# Learned estimates of DFT results for real and hypothetical materials (not first-principles results)

Al24 B7 N32 W1 in P1, triclinic, neutral N vacancy (V_N), under nitrogen-rich conditions by ML-DFT (r2SCAN) => formation energy 3.56 eV
Ce1 In3 Po6 in P21/m, monoclinic, neutral Po vacancy (V_Po), under polonium-rich conditions by ML-r2SCAN+rVV10 => formation energy 1.17 eV
Au7 Pt3 in Im-3m, cubic, neutral Pt vacancy (V_Pt), under platinum-rich conditions by ML-DFT (r2SCAN) => formation energy 0.44 eV
ordered Na1.5Li1.5ScV2O8 in R3, rhombohedral, neutral O vacancy (Vac_O), under oxygen-rich conditions by ML-DFT (r2SCAN) => formation energy 4.82 eV
PdCrSe3 in Pm, neutral Cr vacancy, Cr-rich by ML-DFT (r2SCAN) => formation energy 3.17 eV
Ge1 La5 Sn2 in Pbam, orthorhombic, neutral Ge vacancy (V_Ge), under germanium-rich conditions by ML-DFT (r2SCAN) => formation energy 2.76 eV
Mn1 O5 Ru1 V1 in P-1, triclinic, neutral Mn vacancy (Vac_Mn), under manganese-rich conditions by ML-r2SCAN+U => formation energy 3.20 eV
InScO3 in P63/mmc, neutral O vacancy, O-rich by ML-DFT (r2SCAN) => formation energy 4.66 eV
At1 Ca2 N2 in C2/c, monoclinic, neutral N vacancy (V_N), under nitrogen-rich conditions by ML-DFT (r2SCAN) => formation energy 1.24 eV
Be7 Hf2 N10 Si2 in P-4m2, tetragonal, neutral Be vacancy (V_Be), under beryllium-rich conditions by ML-DFT (r2SCAN) => formation energy 4.01 eV
zinc aluminate (ZnAl2O4) in Fd-3m, cubic, neutral Zn vacancy (V_Zn), under zinc-rich conditions by ML-DFT (r2SCAN) => formation energy 7.49 eV
As2 Mg1 Pd2 Y1 in P63/mmc, hexagonal, neutral Y vacancy (V_Y), under yttrium-rich conditions by ML-DFT (r2SCAN) => formation energy 4.71 eV
O1 Sc2 Si2 Sr2 in I4/mmm, tetragonal, neutral Sr vacancy (V_Sr), under strontium-rich conditions by ML-r2SCAN+rVV10 => formation energy 3.06 eV
N1 W3 Zn3 in Fd-3m, cubic, neutral W vacancy (V_W), under tungsten-rich conditions by ML-DFT (r2SCAN) => formation energy 0.86 eV
Na1 Nb1 O5 Si1 in P21/c, monoclinic, neutral Nb vacancy (V_Nb), under niobium-rich conditions by ML-DFT (r2SCAN) => formation energy 15.51 eV
cadmium orthosilicate (Cd2SiO4) in Pnma, orthorhombic, neutral Si vacancy (V_Si), under silicon-rich conditions by ML-r2SCAN+U => formation energy 13.04 eV
B2 Ga1 Os1 in Pnma, orthorhombic, neutral Ga vacancy (V_Ga), under gallium-rich conditions by ML-DFT (r2SCAN) => formation energy 1.10 eV
Ni1 S8 Ti4 in C2/m, monoclinic, neutral Ni vacancy (V_Ni), under nickel-rich conditions by ML-r2SCAN+rVV10 => formation energy 0.48 eV
Ga2 La1 Ti4 in Cmcm, orthorhombic, neutral Ga vacancy (V_Ga), under gallium-rich conditions by ML-DFT (r2SCAN) => formation energy 2.92 eV
Ba1 Cu2 F6 in P21/m, monoclinic, neutral Cu vacancy (V_Cu), under copper-rich conditions by ML-r2SCAN+rVV10 => formation energy 3.54 eV
B4 Ru1 Y1 in Pbam, orthorhombic, neutral Y vacancy (V_Y), under yttrium-rich conditions by ML-DFT (r2SCAN) => formation energy 5.03 eV
B36 O1 P9 Yb3 in R3m, rhombohedral, neutral B vacancy (V_B), under boron-rich conditions by ML-DFT (r2SCAN) => formation energy 2.45 eV
C14H14O4 in P21, neutral O vacancy, O-rich by ML-DFT (r2SCAN) => formation energy 2.81 eV
Cd2 O3 Sr1 in Cmc21, orthorhombic, neutral Sr vacancy (V_Sr), under strontium-rich conditions by ML-DFT (r2SCAN) => formation energy 8.80 eV
Al4 As2 Si1 Te1 in I-4, tetragonal, neutral Te vacancy (V_Te), under tellurium-rich conditions by ML-r2SCAN+rVV10 => formation energy 3.88 eV
Ag2CuTaS4 in P-42m, neutral Ag vacancy, Ag-rich by ML-r2SCAN+rVV10 => formation energy 0.92 eV
Al12 Ba1 O19 in P63mc, hexagonal, neutral O vacancy (V_O), under oxygen-rich conditions by ML-hybrid DFT (HSE06) => formation energy 6.73 eV
Sc17Ir6W4O41 in R3, neutral W vacancy, W-rich by ML-DFT (r2SCAN) => formation energy 0.83 eV
Mg2ZnS3 in Cc, neutral Mg vacancy, Mg-rich by ML-DFT (r2SCAN) => formation energy 6.27 eV
In1 K1 Pd12 Se4 in Pmn21, orthorhombic, neutral Se vacancy (V_Se), under selenium-rich conditions by ML-DFT (r2SCAN) => formation energy 2.22 eV
In1 Lu1 Ni4 in F-43m, cubic, neutral Ni vacancy (V_Ni), under nickel-rich conditions by ML-DFT (r2SCAN) => formation energy 1.16 eV
N2 Se1 Te2 Y4 in C2/m, monoclinic, neutral N vacancy (V_N), under nitrogen-rich conditions by ML-DFT (r2SCAN) => formation energy 3.52 eV